Estimates for ideal, clean interfaces

tetragonal Ta$_{2}$B (211)/trigonal PtSe$_{2}$ (0001) interface
functional: ML-predicted r2SCAN+rVV10
interface separation energy: 1.91 J/m2